Estimates for ideal, clean interfaces

[surrogate r2SCAN+rVV10] YCrO3(100) [Pnma] covered by Ba3W2O9(01-12) [R-3c]: work of separation = 1.08 J/m²